BGa<sub>7</sub>N<sub>8</sub> (#8), nitrogen antisite on the gallium site by ML-hybrid DFT (HSE06) (remark: further charges may be stable) -> acceptor ionization energy (0/-) 2.37 eV
Sc3S2 (R-3m), (01-15) surface by an ML model of the study of adsorption in HSE06 (starting from r²SCAN's structures) -> adsorption energy E<sub>ads</sub> of COOH calculated with the HSE06 hybrid functional -3.02 eV
Cs<sub>2</sub>IF<sub>7</sub> (#15) by ML-r²SCAN0 -> static dielectric constant ε<sub>0</sub> 6.9
amorphous Si<sub>0.53</sub>Al<sub>0.24</sub>B<sub>0.23</sub>O<sub>1.77</sub> by ML-r²SCAN with HSE06's shift (remark: a learned potential made the glass; this method failed a lab check) -> predicted Tauc gap 7.09 eV
amorphous C<sub>0.66</sub>Ta<sub>0.34</sub> (density 2.670 g/cm³) by ML-r²SCAN+rVV10 (remark: a learned potential made the glass) -> formation energy 0.12 eV atom⁻¹
Ba<sub>6</sub>Zn<sub>16</sub>Cu<sub>13</sub>Pt<sub>4</sub> (#71) by ML-DFT (r2SCAN) -> bulk modulus K 65 GPa
NaCaAs3O9 (P-1), C on O's site by ML-r²SCAN+rVV10 with HSE06 band edges (remark: further charges may be stable) -> acceptor ionization energy (0/-) 3.50 eV
Li2AlCu2SiO7 (Pc) by ML-DFT (r2SCAN) -> electronic part of the relative permittivity at the r²SCAN level 5.00
Ru(0001) on Ti-ended Ti5Si3(10−11) (Mn5Si3 structure) by ML-r²SCAN+rVV10 (remark: this method failed a lab check) -> work of separation (WoS) 4.70 J m-2
Y<sub>4</sub>CuSe<sub>8</sub> (#7) by ML-r²SCAN+rVV10 -> predicted electronic band gap 0.00 eV
distrontium silicide (Sr<sub>2</sub>Si) (#62), silicon interstitial by ML-r²SCAN with HSE06 band edges (remark: further charges may be stable) -> (+/0) thermodynamic transition level above the valence band edge 0.47 eV
CaHfTeO<sub>6</sub> (#149) by ML-r²SCAN+U -> hole effective mass 5.9 m_0
amorphous Se<sub>0.41</sub>Ge<sub>0.3</sub>As<sub>0.29</sub> by ML-DFT (r2SCAN) (remark: a learned potential made the glass) -> zero-frequency dielectric constant 13.5
TiAl(101) on BeAl2O4(100) (olivine structure) by ML-r²SCAN+rVV10 with HSE06 band edges -> barrier height Φ<sub>Bn</sub> 4.45 eV
Na<sub>4</sub>MgU<sub>3</sub>N<sub>8</sub> (10-11) (#166), from the bulk band edges by ML-hybrid DFT (HSE06) -> valence band maximum below the vacuum level 4.07 eV
cubic CdSe(110) grown on BaSb<sub>2</sub>O<sub>6</sub>(10-11) by ML-r²SCAN+rVV10 with HSE06 band edges -> VBM of CdSe relative to BaSb<sub>2</sub>O<sub>6</sub> 2.61 eV
MgAl<sub>2</sub>Te<sub>4</sub> (#82) by ML-DFT (r2SCAN) -> bulk modulus K 29.1 GPa
NbIrSb (110) (#216) by ML-RPBE -> E<sub>ad</sub> of N using RPBE -0.87 eV
amorphous Al89B11 oxynitride with 21% N by ML-DFT (r2SCAN) (remark: a learned potential made the glass) -> zero-frequency dielectric constant 8.4
Rh<sub>2</sub>Ga<sub>2</sub>Si (01-12) (#164) by ML-DFT (PBEsol) -> work function Φ 4.77 eV
Y<sub>3</sub>AsO<sub>6</sub> (01-12) (#148) by ML-DFT (r2SCAN) -> valence band maximum below the vacuum level 4.38 eV
amorphous Al64La36 oxynitride with 46% N by ML-r²SCAN+rVV10 (remark: a learned potential made the glass) -> formation energy -2.47 eV atom⁻¹
Nb2FeRuAs2 (Pm), interstitial H, in the growth that favours it most by ML-r²SCAN with HSE06 band edges (remark: further charges may be stable) -> defect formation energy at mid-gap 1.33 eV
amorphous silicon calcium oxynitride (Si<sub>0.71</sub>Ca<sub>0.29</sub>O<sub>1.1</sub>N<sub>0.407</sub>) by ML-r²SCAN with HSE06's shift (remark: a learned potential made the glass; this method failed a lab check) -> predicted Tauc gap 5.52 eV